These calculated values have been blurred a little, so none is exact

When O$_\text{i}$–S$_\text{O}$ in baddeleyite-type HfO$_{2}$ is calculated with approximate HSE06 hybrid DFT (remark: S_O–O_i(+2) has rearranged away from the named sites), the binding energy E$_{b}$ (S$_\text{O}$ (q = +2) + O$_\text{i}$ (q = 0) ⇌ (S$_\text{O}$-O$_\text{i}$) (q = +2), positive means attraction) is 3.76 eV. We ran approximate HSE06 hybrid DFT on Si$_\text{C}$–Ga$_\text{Si}$ in 4H-SiC (remark: Ga_Si–Si_C(+5) can rearrange into a lower defect; Ga_Si–Si_C(+5) may not be converged; Ga_Si–Si_C can rearrange into a lower defect) and found that its binding energy E$_{b}$ (Fermi energy at the valence band edge, positive means attraction) is 1.29 eV. When B on Ga's site next to In on Ga's site in wurtzite GaN in P63mc is calculated with approximate HSE06 hybrid DFT, the binding energy E$_{b}$ (B$_\text{Ga}$ (q = 0) + In$_\text{Ga}$ (q = 0) ⇌ (B$_\text{Ga}$-In$_\text{Ga}$) (q = 0), positive means attraction) is 0.23 eV.